Calculated results with some random noise added

When the first-neighbour pair formed by substitutional Ba on the Hf site and La on the Hf sublattice in monoclinic HfO2 (space group P21/c) is calculated with approximate HSE06, the binding energy (positive if they attract) (Fermi level at the conduction band's bottom) is 0.09 eV.